Output of a DFT surrogate for known or invented materials:

ML-r²SCAN+rVV10 with HSE06 band edges gives I-42d CuInSe2(110) on P4mm BaTiO3(110) a valence band offset E_v(film) − E_v(substrate) of 2.66 eV. ML-r²SCAN+rVV10 with HSE06 band edges gives Pnma SrRuO3(100) on P-3m1 CaMg2N2(10-11), fit 4 (remark: this method failed a lab check) a Φ_Bn of 2.54 eV. ML-r²SCAN+U gives NaCdPO4 (sodium cadmium phosphate) [Cmcm, #63] an estimated band gap of 3.32 eV. ML-DFT-r2SCAN predicts that Hf2TiO6 (010) [P21/c, #14] (from the bulk band edges) has an E_vac − E_VBM of 7.79 eV.